Estimated by a model fitted to DFT

## Cu(111)/rock salt-type LiCl(001) stack
ML-predicted r²SCAN+rVV10 results
remark: this method failed a lab check: a work of adhesion's change between two substrates
work of separation W_sep: 0.37 J m-2

## Pm-3m RuAl(100) on P213 RuGe(100)
ML-predicted r²SCAN+rVV10 results
remark: this method failed a lab check: work of separation
work of separation W_sep: 4.35 J m-2